Machine-learning estimates, not calculations

surrogate HSE06 gives the Be interstitial immediately neighbouring Na at an interstitial site in monoclinic HfO2 (P21/c) (remark: shallow levels aren't counted) a location of ε(+3/+1) above the valence band edge of 4.08 eV.
ML-estimated HSE06 predicts that the Ti_Mg substitutional defect with one Ni atom in an interstitial position as its nearest neighbour in periclase (MgO) (remark: shallow levels aren't counted) has a (+3/+2) level measured from the valence band maximum of 2.36 eV.
ML-predicted HSE06 predicts that substitutional Cu on the Zn sublattice paired with a N atom at an interstitial site in wurtzite ZnO (remark: shallow levels aren't counted) has a +1/0 level relative to the VBM of 1.11 eV.
estimated HSE06 predicts that Zn occupying one Mo site in the first coordination shell of substitutional Zn on the Mo site in bulk 2H-MoS2 has an energy gain upon Zn_Mo(0) + Zn_Mo(0) → Zn_Mo–Zn_Mo(0) of 1.11 eV.
estimated r2SCAN gives the +3 state of diffusing Ta interstitials in HfZrO4 (Pc) (ordered ferroelectric) a migration enthalpy of 2.28 eV.
ML-HSE06 predicts that a nearest-neighbor pair of substitutional titanium on the lanthanum sublattice and barium substituting for lanthanum in rhombohedral LaAlO3 has a binding energy (positive if they attract) (Fermi level at the conduction band's bottom) of 0 eV.
ML-estimated HSE06 predicts that Mg substituting for Ge next to a Na interstitial in alpha-quartz GeO2 (P3121) (remark: shallow levels aren't counted) has a transition level for 0/-1 relative to the VBM of 2.16 eV.
ML-estimated HSE06 predicts that the nearest-neighbour pair of B substituting for Zr and N on the O sublattice in monoclinic ZrO2 (P21/c) (remark: shallow levels aren't counted) has a (+2/-2) level measured from the valence band maximum of 2.55 eV.